| crystal | functional | conduction offset (film less substrate) [eV] |
|---|---|---|
| Ba$_2$ZrO$_4$(001) (I4/mmm) on Si$_3$Ge(112) (P$\bar{4}$m2) [diamond structure (110)] | ML-r²SCAN+rVV10 with HSE06 band edges | 0.36 |
| MgCl$_2$(0001) (P$\bar{3}$m1) on InTaO$_4$(110) (P2/c) | ML-r²SCAN+rVV10 with HSE06 band edges | 0.81 |
| Xe(111) (Fm$\bar{3}$m) on La$_2$SiO$_5$(10$\bar{1}$) (P2$_1$/c) | ML-r²SCAN+rVV10 with HSE06 band edges | -0.64 |
| BaF$_2$(110) (Fm$\bar{3}$m) on BaTiO$_3$(110) (P4mm), lattice match 2 | ML-r²SCAN+rVV10 with HSE06 band edges | 2.53 |
| P3121 Te(10-10) on Fd-3m Si(100), fit 2 | ML-r²SCAN+rVV10 with HSE06 band edges | -0.16 |
| Li$_2$PdO$_2$(001) (Immm) on Li$_2$Te(111) (Fm$\bar{3}$m) | ML-r²SCAN+rVV10 with HSE06 band edges | -0.73 |
| R-3m Sb2Te3(0001) on I4mm Pb2ZrTiO6(110) [perovskite (100)] | ML-r²SCAN+rVV10 with HSE06 band edges | -2.45 |
| AgAlTe$_2$(101) (I$\bar{4}$2d) on CaSnF$_6$(11$\bar{2}$0) (R$\bar{3}$) | ML-r²SCAN+rVV10 with HSE06 band edges | 0.07 |
| NaTlO$_2$(10$\bar{1}$4) (R$\bar{3}$m) on SiC$_2$N$_4$(100) (Pn$\bar{3}$m) | ML-r²SCAN+rVV10 with HSE06 band edges | -3.62 |
| P-3m1 SrMg2As2(0001) on I41/amd TiO2(101) | ML-r²SCAN+rVV10 with HSE06 band edges | 1.51 |
| KZnF$_3$(100) (Pm$\bar{3}$m) on SrZnF$_4$(001) (I4$_1$/a) | ML-r²SCAN+rVV10 with HSE06 band edges | -0.12 |
| Ba$_2$PdF$_6$(100) (Cmce) on SiS$_2$(010) (Ibam) | ML-r²SCAN+rVV10 with HSE06 band edges | -0.12 |
| Fm-3m KH(100) on Pnma SrSnO3(001) | ML-r²SCAN+rVV10 with HSE06 band edges | 1.60 |
| Pnma Bi2S3(100) on F-43m CdSe(110) | ML-r²SCAN+rVV10 with HSE06 band edges | -0.28 |
| Fm-3m BaO(100) on C2/c BiVO4(010) | ML-r²SCAN+rVV10 with HSE06 band edges | 1.82 |
| CsS(011) (Immm) on GaSe(0001) (P6$_3$/mmc) | ML-r²SCAN+rVV10 with HSE06 band edges | 2.16 |
| LiH(100) (Fm$\bar{3}$m) on Si(100) (Fd$\bar{3}$m), lattice match 4 | ML-r²SCAN+rVV10 with HSE06 band edges | 1.20 |
| P3121 AlPO4(0001) on P212121 As2O5(101) | ML-r²SCAN+rVV10 with HSE06 band edges | 3.84 |
| Pnnm FeAs2(010) on I-42d AgGaSe2(110) | ML-r²SCAN+rVV10 with HSE06 band edges | -0.10 |
| In$_2$Si$_2$O$_7$(110) (C2/m) on GaAs(110) (F$\bar{4}$3m) | ML-r²SCAN+rVV10 with HSE06 band edges | -0.12 |
| Ba$_2$PbO$_4$(001) (I4/mmm) on Sr$_2$NI(10$\bar{1}$4) (R$\bar{3}$m) | ML-r²SCAN+rVV10 with HSE06 band edges | -2.03 |
| MgGeO$_3$(110) (C2/c) on Bi$_2$Ti$_4$O$_{11}$(201) (C2/c) | ML-r²SCAN+rVV10 with HSE06 band edges | 0.43 |
| R-3m Sr2NI(10-11) on Fd-3m C(111) | ML-r²SCAN+rVV10 with HSE06 band edges | -1.40 |
| KMgF$_3$(110) (Pm$\bar{3}$m) on P(010) (Cmce) | ML-r²SCAN+rVV10 with HSE06 band edges | 3.47 |
| BN(0001) (P6$_3$/mmc) on CaZn$_2$As$_2$(10$\bar{1}$1) (P$\bar{3}$m1) | ML-r²SCAN+rVV10 with HSE06 band edges | 1.16 |
| MgS(100) (Fm$\bar{3}$m) on InN(0001)A (P6$_3$mc) | ML-r²SCAN+rVV10 with HSE06 band edges | 2.64 |
| Cc Cu2GeS3(010) on Fd-3m MgRh2O4(110) | ML-r²SCAN+rVV10 with HSE06 band edges | -1.07 |
| R-3m CuRhO2(01-12) on Pm-3m PbTiO3(110) | ML-r²SCAN+rVV10 with HSE06 band edges | 0.61 |
| ZnSiO$_3$(110) (C2/c) on MgSiN$_2$(01$\bar{1}$2) (R$\bar{3}$m) | ML-r²SCAN+rVV10 with HSE06 band edges | -2.10 |
| P42/ncm AuBr(001) on P4mm PbTiO3(100) | ML-r²SCAN+rVV10 with HSE06 band edges | -0.34 |
| B(11$\bar{2}$0) (R$\bar{3}$m) on GaS(0001) (P6$_3$/mmc) | ML-r²SCAN+rVV10 with HSE06 band edges | 1.72 |
| Sn$_2$S$_3$(001) (Pnma) on ScTaO$_4$(110) (P2/c) | ML-r²SCAN+rVV10 with HSE06 band edges | -1.73 |